Estimates, from a fitted model

Columns: ML-estimated phonon thermal conductivity [W/m·K]; ML-estimated room-temperature thermal conductivity [W/m·K]; ML-estimated Debye temperature Θ_D [K]; ML-estimated enthalpy of formation from the elements [eV/atom]
AlCuHgS3 | 1.24 0.90 252 -0.72
NiP4S8 | 4.42 5.3 237 -0.34
Bi1.79Sb0.21Se3 | 0.77 0.66 170 -0.28
LuAgTe2 | 0.80 0.95 171 -1.0
GaP7Au3 | 4.85 3.89 309 -0.18
NaPS2 | 1.51 1.94 251 -0.72
Ba2LiInTe4 | 0.71 0.77 165 -1.3
PdInYb | 2.77 27.6 194 -0.79
TeZnBi2 (Im-3, No. 204) | 1.17 1.44 145 -0.21
GeBi2S4 | 0.71 0.80 205 -0.36
Ag11Ba2As5 | 0.57 6.0 193 -0.29
Yb0.846Ca0.094Fe4Sb12.07 | 1.21 1.50 286 -0.19
CuIn0.74Al0.26Te2 | 3.66 2.53 201 -0.37
Sr0.94Fe3.6Os0.4Sb12.08 | 1.57 1.62 285 -0.19
P-3m1 DyLi3Sb2 | 2.58 2.34 299 -0.9
OsSb2Se | 3.27 4.25 218 -0.28
Ba0.8464Ca0.0736Fe4Sb12.04 | 1.83 1.89 294 -0.21
Zn2YbBr2 | 2.14 1.36 192 -1.3
Cmcm GdAl | 4.72 11.1 283 -0.47
Co4Er3Ge4 | 4.86 9.4 344 -0.65
Nd3.6Gd0.4GaSbS9 | 0.88 0.73 272 -1.8
Sr21Ce2Mn4Bi18Sb | 0.80 0.90 169 -1.0
La0.89Fe3.8Co0.2Sb12.02 | 1.46 1.66 306 -0.22
RhGaZr | 4.39 8.7 287 -0.9
SnNa2As2 | 1.31 1.65 229 -0.41
Ge2TeSe0.75S0.25 | 0.86 0.69 206 -0.22
Ge1.01Ni0.01Te0.99 | 1.96 1.86 215 -0.23
CaNaP | 2.66 3.47 409 -1.0
Ag3Fe4La3 | 2.12 6.0 176 -0.03
GeSc4Te7 | 1.33 1.14 228 -1.2
ordered Al0.25Ga0.75 | 3.06 68 295 -0.05
Bi6PdRu (Im-3, No. 204) | 0.79 4.91 127 -0.10